# Machine-learning estimates for possibly hypothetical materials

Task: estimate the ML-r²SCAN and r²SCAN+rVV10 result for Zn4Te3S (P-43m).
Answer: high-frequency dielectric constant 7.3

Q: What does ML-r²SCAN and r²SCAN+rVV10 give for magnesium cadmium selenide (MgCd₂Se₃) (Cc, monoclinic)?
A: The high-frequency dielectric constant is 5.5.

Task: estimate the ML-DFT (r2SCAN) result for ZnAl2Se4 (Cmcm).
Answer: electronic part of the relative permittivity at the r²SCAN level 5.8

Q: What does ML-hybrid DFT (HSE06) give for calcium lanthanum copper selenide (CaLaCuSe₃) (Cmcm, orthorhombic)?
A: The high-frequency dielectric constant is 6.5.

Q: What does ML-r²SCAN and r²SCAN+rVV10 give for indium gallium silver selenide (In₃Ga₂AgSe₈) (C2/c, monoclinic)?
A: The high-frequency dielectric constant is 7.8.

Task: estimate the ML-hybrid DFT (HSE06) result for samarium manganese titanium oxide (Sm₂MnTiO₆) (P2₁/c, monoclinic).
Answer: high-frequency dielectric constant 4.7

Q: What does ML-DFT (r2SCAN) give for CoV(BO₃)₂ (R-3, rhombohedral)?
A: The electronic part of the relative permittivity at the r²SCAN level is 5.1.

Q: What does ML-DFT (r2SCAN) give for Sr₂Sb₂O₇ weberite?
A: The electronic part of the relative permittivity at the r²SCAN level is 3.7.

Q: What does ML-DFT (r2SCAN) give for MnSnO4 (Pmn21)?
A: The electronic part of the relative permittivity at the r²SCAN level is 6.3.

Q: What does ML-r²SCAN and r²SCAN+rVV10 give for indium sulfide (InS₂) (C2/m, monoclinic)?
A: The high-frequency dielectric constant is 6.8.

Task: estimate the ML-DFT (r2SCAN) result for BP₃N₆ (P1, triclinic).
Answer: high-frequency dielectric constant 4.3

Q: What does ML-hybrid DFT (HSE06) give for Gd₄TiO₄Se₄ (C2/m, monoclinic)?
A: The high-frequency dielectric constant is 6.9.

Task: estimate the ML-hybrid DFT (HSE06) result for CuS₆HgO₈ (P4/mmm, tetragonal).
Answer: high-frequency dielectric constant 3.2

Task: estimate the ML-r²SCAN and r²SCAN+rVV10 result for Au2SnF8 (P-1).
Answer: high-frequency dielectric constant 3.1

Task: estimate the ML-PBE0 result for Al₃As₂NO₁₂ (P2, monoclinic).
Answer: high-frequency dielectric constant 2.5

Task: estimate the ML-r²SCANh result for EuSbO₄ (P2₁/c, monoclinic).
Answer: high-frequency dielectric constant 4.1